Estimates, from a fitted model

Columns: ML-estimated linear thermal expansion coefficient [10⁻⁶/K]; ML-estimated melting point [kelvins]; ML-estimated thermal conductivity [W/(m K)]; ML-estimated Young modulus [GPa]; ML-estimated rigidity modulus [GPa]
HfScInC: 9, 2100, 28.0, 187, 77
TiGeF6: 18, 550, 1.47, 38.2, 15.3
Cu3Pd0.6923Pt0.2967N: 13, 1200, 2.00, 149, 58
Li2Ba2Cs3H9: 25, 790, 1.32, 28.3, 11.9
Be13Er: 9, 1900, 52, 270, 123
DyLiS2: 17, 1800, 2.65, 78, 31.8
Fe0.5Mn0.5: 13, 1600, 28.2, 212, 83
MoFeNdO6: 7.6, 1600, 2.61, 116, 42.8
RhSi2: 9, 1600, 42.1, 135, 49.0
MnAl2Te4: 8, 1200, 2.59, 42.2, 16.9
La18FeSb6Mo3Pd: 12, 1300, 0.78, 60, 22.8
Li2CaIr2Pt13: 9, 1700, 22.3, 215, 81
AgTe4: 20, 700, 6.5, 42.8, 15.9
Ca3Cr2Si3Se12: 12, 1200, 1.07, 55, 21.3
Cd2Ge: 18, 710, 12.1, 66, 25.9
RhErC2: 9, 1900, 15.2, 212, 83